# Values estimated by a neural network for known or invented materials (not calculations)

According to ML-r²SCAN+rVV10, the anti-anatase-structured Mo2N(001)/Pt3Sn(111) interface (remark: this method failed a lab check) has a work of separation W_sep of 3.29 J/m².
According to ML-r²SCAN+rVV10, the B-terminated aluminium diboride-structured NbB2(0001)/Pd(001) interface (remark: this method failed a lab check) has a work of separation W_sep of 4.29 J/m².
At the ML-r²SCAN+rVV10 level, the Sc-terminated aluminium diboride-structured ScB2(0001)/Pt(001) interface (remark: this method failed a lab check) shows a work of separation W_sep of 5.74 J/m².
According to ML-r²SCAN+rVV10, the CuAl2-structured W2B(101)/CuPd(110) interface (remark: this method failed a lab check) has a work of separation W_sep of 4.38 J/m².
According to ML-r²SCAN+rVV10, CoAl(110) on WO3(010) (monoclinic tungsten trioxide structure) (remark: this method failed a lab check) has a work of separation W_sep of 1.01 J/m².
At the ML-r²SCAN+rVV10 level, AgMg(110) on Ti-ended Ti2AlC(0001) (211 MAX structure) (remark: this method failed a lab check) shows a work of separation W_sep of 3.10 J/m².
According to ML-r²SCAN+rVV10, the rock salt-structured VN(001)/Sr(111) interface (remark: this method failed a lab check) has a work of separation W_sep of 1.33 J/m².
At the ML-r²SCAN+rVV10 level, In(101) on Pd2Si(0001) (Fe2P structure) (remark: this method failed a lab check) shows a work of separation W_sep of 2.07 J/m².
According to ML-r²SCAN+rVV10, Cr(110) on WSi2(001) (molybdenum disilicide structure) (remark: this method failed a lab check) has a work of separation W_sep of 4.22 J/m².
According to ML-r²SCAN+rVV10, the rutile-structured SnO2(101)/Pd(001) interface (remark: this method failed a lab check) has a work of separation W_sep of 1.91 J/m².
At the ML-r²SCAN+rVV10 level, the berlinite-structured GaPO4(01−12)/Sc(0001) interface (remark: this method failed a lab check) shows a work of separation W_sep of 3.38 J/m².
At the ML-r²SCAN+rVV10 level, Os(0001) on Si-ended Mo3Si(110) (A15 structure) (remark: this method failed a lab check) shows a work of separation W_sep of 4.56 J/m².
According to ML-r²SCAN+rVV10, the cubic perovskite-structured SrMoO3(110)/Ni(001) interface (remark: this method failed a lab check) has a work of separation W_sep of 2.33 J/m².
According to ML-r²SCAN+rVV10, the rock salt-structured LiF(001)/La(111) interface (remark: this method failed a lab check) has a work of separation W_sep of 0.32 J/m².
At the ML-r²SCAN+rVV10 level, Zn(0001) on SiC(110) (zinc blende structure) (remark: this method failed a lab check) shows a work of separation W_sep of 1.82 J/m².
According to ML-r²SCAN+rVV10, the B-terminated aluminium diboride-structured AlB2(10−14)/Os(0001) interface (remark: this method failed a lab check) has a work of separation W_sep of 4.03 J/m².